A Sb-on-Te antisite (Sb_{Te}) in MgLaSbTe (R3m) was studied in ML-HSE06 (remark: further charges may be stable), where its (0/-1) level relative to the valence band maximum equals 0.00 eV.

Ga replacing Hf (Ga_{Hf}) in Hf(TiO3)2 (P21/c) was studied in ML-r²SCAN with HSE06 band edges (remark: further charges may be stable), where its (0/-1) level relative to the valence band maximum equals 0.85 eV.

A Li-on-Se antisite (Li_{Se}) in LiAg2PSe4 (I-4) was studied in ML-r²SCAN with HSE06 band edges (remark: further charges may be stable), where its (0/-1) level relative to the valence band maximum equals 1.21 eV.

Within ML-HSE06, Fe on La's site in RaLaAlO4 (P212121) (remark: further charges may be stable) is found to have a (0/-1) level relative to the valence band maximum of 2.60 eV.

Ru replacing O (Ru_{O}) in Ge(SeO3)2 (P21/c) was studied in ML-r²SCAN with HSE06 band edges (remark: further charges may be stable), where its (0/-1) level relative to the valence band maximum equals 3.86 eV.

Co replacing Sn (Co_{Sn}) in calcium tin arsenide Ca5Sn2As6 (Pbam) was studied in ML-r²SCAN+rVV10 with HSE06 band edges (remark: further charges may be stable), where its (0/-1) level relative to the valence band maximum equals 0.16 eV.

Within ML-HSE06, a Ga-on-Sr antisite (Ga_{Sr}) in strontium gallium sulfide SrGa2S4 (Fddd) (remark: further charges may be stable) is found to have a (0/-1) level relative to the valence band maximum of 1.65 eV.

Within ML-HSE06, a missing W atom (V_{W}) in scandium chromium tungsten oxide Sc4Cr5WO24 (Cmm2) (remark: further charges may be stable) is found to have a (0/-1) level relative to the valence band maximum of 2.05 eV.

Se replacing Ta (Se_{Ta}) in strontium tantalum nitride Sr2TaN3 (C2/c) was studied in ML-DD-RSH-CAM (remark: further charges may be stable), where its (0/-1) level relative to the valence band maximum equals 2.61 eV.

Mn replacing O (Mn_{O}) in barium molybdenum oxide BaMoO4 (I41/a) was studied in ML-HSE06 (remark: further charges may be stable), where its (0/-1) level relative to the valence band maximum equals 4.56 eV.

A missing Cu atom (V_{Cu}) in CaCu2GeS4 (P3221) was studied in ML-r²SCAN with HSE06 band edges (remark: further charges may be stable), where its (0/-1) level relative to the valence band maximum equals 0.11 eV.

A Rb-on-Te antisite (Rb_{Te}) in rubidium yttrium telluride RbYTe2 (R-3m) was studied in ML-r²SCAN with HSE06 band edges (remark: further charges may be stable), where its (0/-1) level relative to the valence band maximum equals 1.85 eV.

A missing Mn atom (V_{Mn}) in manganese thallium fluoride MnTlF5 (C2221) was studied in ML-r²SCAN with HSE06 band edges (remark: further charges may be stable), where its (0/-1) level relative to the valence band maximum equals 1.01 eV.

In on Bi's site in BiCuO2 (P21/m) was studied in ML-HSE06 (remark: further charges may be stable), where its (0/-1) level relative to the valence band maximum equals 1.58 eV.

Br replacing O (Br_{O}) in magnesium hafnium oxide MgHf2O5 (Cmcm) was studied in ML-r²SCAN with HSE06 band edges (remark: further charges may be stable), where its (0/-1) level relative to the valence band maximum equals 5.74 eV.

Within ML-HSE06, N on S's site in SrCu2GeS4 (P3221) (remark: further charges may be stable) is found to have a (0/-1) level relative to the valence band maximum of 0.58 eV.